crystal, symmetry, case, theory, result
MnTiGeO5, Pnnm, -, ML-r2SCAN+U, estimated E_g 1.89 eV
Ag5Sb, Pmmn, (201) facet, ML-r²SCAN, work function Φ 4.43 eV
ThTlNb2C4, R3m, (01-18) facet, ML-RPBE, RPBE E_ad(COOH) -1.15 eV
Ba2Ra2BeCdTe2S10, P-1, "tellurium–beryllium anti-site defect pair, charge: 0", ML-r2SCAN+rVV10, formation energy of a close antisite pair 1.67 eV